Throughout this document, values are a machine-learned model's estimates of what the named functional would produce, not calculations or measurements. Some random noise has been added.

When the Au_i defect immediately neighbouring substitutional Re on the Zn site in zinc-blende ZnSe is treated with surrogate HSE06, the binding energy (separated minus paired, all defects neutral) is 1.83 eV.
Next is a single Cu interstitial at the junction of TiSi and SiGe(001) (remark: an idealized interface), where surrogate r2SCAN puts the best-site segregation energy (interface minus semiconductor interior) at -1.8 eV.
In this work, the interstitial trapping energy (energy before capture minus energy after, neutral charge states throughout) for interstitial Pd added to a dopant-vacancy complex of composition Mg4V in Ge (Fd-3m) at the surrogate HSE06 level is about 2.3 eV.
The pairwise binding energy obtained with surrogate HSE06 for the first-neighbour pair formed by Pt at an interstitial site and one Zr atom in an interstitial position in fluorite CeO2 (remark: all defects neutral) is 0.3 eV.
